Compound & Space group & Case & Method & Remark & Result \\
\hline
BiInCl$_6$ & #5 & - & ML-r²SCAN shifted to the HSE06 gap+SOC & - & efficiency of an ideal solar cell 0.5 μm thick by direct absorption 0.2 % \\
BiCu$_2$Au$_5$ & #71 & - & ML-r²SCAN & probably metallic, and in good metals electrons carry most of the heat & minimum lattice thermal conductivity 0.442 W/(m K) \\
NaCaBi & #129 & - & ML-r²SCAN+SOC & - & valence spin splitting 0.00 meV \\
GeF4 & I4/mmm & - & ML-r²SCAN and r²SCAN+rVV10 & - & reflectance below the gap 0.0404 \\
Y$_4$ZnSn$_3$ & #25 & - & ML-r²SCAN & - & sunlight absorbed by an opaque piece 52.8 % \\
BaSn(PtO$_3$)F$_2$ & #173 & - & ML-r²SCAN+U and HSE06 & - & strongest infrared line 585 cm-1 \\
BiInSe$_3$ & #160 & indium-site tin, defect formation energy minimized over growth conditions & ML-r²SCAN+rVV10 with HSE06 band edges & further charges may be stable & formation energy with Fermi level at valence band top (charge -1) 1.15 eV \\
Sr$_2$Pd$_2$Ag & #71 & - & ML-r²SCAN & - & elastic constant (C33) 84 GPa \\
PbCrSe$_2$ & #129 & - & ML-r²SCAN & - & magnetisation 0.074 T \\
Ca$_2$Ga$_2$Te$_5$Pb$_3$S$_8$ & #146 & - & ML-r²SCAN+rVV10 & - & estimated band gap with spin-orbit coupling 1.08 eV \\
VBaSbO$_6$ & #163 & - & ML-HSE06 & - & estimated least direct gap 3.14 eV \\
TiNi$_7$ & #187 & - & ML-r²SCAN & - & colour CIELAB (L*) 83.0 \\
Cs$_4$Ag$_2$SbAs & #38 & - & ML-r²SCAN+rVV10 shifted to the HSE06 gap & - & refractive index at long wavelengths 2.60 \\
Ca2YS3 & Immm & - & ML-r²SCAN & - & absorption of a small sphere in water (400 to 700 nm) 4.27 μm²/μm³ \\
monoclinic Pt$_{15}$Mn$_2$YAc$_2$ & Cm & - & ML-r²SCAN & - & estimated band gap with spin-orbit coupling 0.00 eV \\
Zr$_4$Mo$_7$SeO$_{32}$ & #1 & - & ML-r²SCAN shifted to the HSE06 gap & - & onset of direct absorption at 10 per μm 4.85 eV \\